Machine-learning estimates, not calculations

Calculations on hexagonal Ti(101̄0) on cubic LuIr₂(111) with surrogate r2SCAN+rVV10 yield an interfacial work of separation of 5.68 J/m^2.

With surrogate r2SCAN+rVV10, we obtain for cubic CoGa(110) on trigonal PtS₂(0001) (remark: this method failed a lab check: work of separation) an interfacial work of separation of 0.94 J/m^2.

With surrogate r2SCAN+rVV10, we obtain for tetragonal CdSnAs₂(110) on orthorhombic Ca₂Si(011) an interfacial work of separation of 1.4 J/m^2.

Calculations on Pnnm FeAs2(001) on Fd-3m Ge(110) with surrogate r2SCAN+rVV10 yield an interfacial work of separation of 1.87 J/m^2.

Calculations on tetragonal TiGa₃(112) on orthorhombic Ge₂ON₂(110) with surrogate r2SCAN+rVV10 (remark: this method failed a lab check: work of separation) yield an interfacial work of separation of 2.22 J/m^2.

Calculations on orthorhombic ZrSi₂(010) on hexagonal MoC(101̄1) with surrogate r2SCAN+rVV10 yield an interfacial work of separation of 4.57 J/m^2.

Calculations on tetragonal Sr₃Ti₂O₇(001) on tetragonal SrWO₄(001) with surrogate r2SCAN+rVV10 yield an interfacial work of separation of 0.79 J/m^2.

With surrogate r2SCAN+rVV10, we obtain for CoAl(110)/Si-terminated Ti₃SiC₂(0001) (312 MAX structure) (remark: this method has passed no lab check, and failed one on pairs that react) an interfacial work of separation of 3.77 J/m^2.

Calculations on P6/mmm SrPd5(11-21) on P-3m1 Ta2C(0001) with surrogate r2SCAN+rVV10 yield an interfacial work of separation of 4.36 J/m^2.

With surrogate r2SCAN+rVV10, we obtain for hexagonal HfB₂(0001) on orthorhombic RbO(013) (remark: this method failed a lab check: work of separation) an interfacial work of separation of 0.56 J/m^2.

With surrogate r2SCAN+rVV10, we obtain for hexagonal Lu(0001) on hexagonal Tc(101̄0) an interfacial work of separation of 4.12 J/m^2.

With surrogate r2SCAN+rVV10, we obtain for trigonal La₂O₂S(011̄1) on orthorhombic Cs₂Se₃(010) an interfacial work of separation of 0.35 J/m^2.

With surrogate r2SCAN+rVV10, we obtain for hexagonal Mo₂GaC(0001) on monoclinic SrAl₄O₇(100) (remark: this method failed a lab check: work of separation) an interfacial work of separation of 1.78 J/m^2.

Calculations on cubic ThRh₃(111) on tetragonal Sn(100) with surrogate r2SCAN+rVV10 yield an interfacial work of separation of 3 J/m^2.

With surrogate r2SCAN+rVV10, we obtain for orthorhombic NiSi(111) on hexagonal NiSb(101̄1) an interfacial work of separation of 3.14 J/m^2.

Calculations on hexagonal Zr(101̄0) on cubic ZnS(100) with surrogate r2SCAN+rVV10 (remark: this method failed a lab check: work of separation) yield an interfacial work of separation of 2.81 J/m^2.

With surrogate r2SCAN+rVV10, we obtain for C2/c Ta6S(001) on I4/mcm Ta2B(211) an interfacial work of separation of 4.64 J/m^2.

Calculations on monoclinic CuAl(001) on tetragonal Cu₂ZnSiTe₄(001) with surrogate r2SCAN+rVV10 (remark: this method failed a lab check: work of separation) yield an interfacial work of separation of 1.45 J/m^2.

With surrogate r2SCAN+rVV10, we obtain for orthorhombic NiGe(001) on cubic ZrO₂(110) (remark: this method failed a lab check: work of separation) an interfacial work of separation of 1.63 J/m^2.

With surrogate r2SCAN+rVV10, we obtain for hexagonal YCu₅(112̄1) on trigonal Ta₂C(0001) an interfacial work of separation of 4 J/m^2.

Calculations on rhombohedral MgTiO₃(0001) on rhombohedral BaSnF₆(112̄0) with surrogate r2SCAN+rVV10 yield an interfacial work of separation of 0.58 J/m^2.

Calculations on tetragonal TiAl(001) on cubic DyNiSb(100) with surrogate r2SCAN+rVV10 (remark: this method failed a lab check: work of separation) yield an interfacial work of separation of 3.32 J/m^2.

Calculations on hexagonal Tc(0001) on tetragonal SmSF(001) with surrogate r2SCAN+rVV10 (remark: this method failed a lab check: work of separation) yield an interfacial work of separation of 1.92 J/m^2.

Calculations on hexagonal MoC(101̄0) on orthorhombic Ru₂Si(010) with surrogate r2SCAN+rVV10 yield an interfacial work of separation of 4.81 J/m^2.